Machine-learning estimates, not calculations

Compound, Method, Remark, Ideal work of separation [J m⁻²]
TmIn₃(110)/FeRh(110) interface, surrogate r2SCAN+rVV10, -, 2.6
PdTe(101̄0)/Ni₂In₃(011̄1) interface, surrogate r2SCAN+rVV10, -, 1.4
P63/mmc Tm(10-11) on P-3m1 SiTe2(0001), surrogate r2SCAN+rVV10, -, 2.8
film of Pb(111) on ZrO₂(100) (polar orthorhombic hafnia type), surrogate r2SCAN+rVV10, this method failed a lab check: a work of adhesion's change between two substrates, 0.4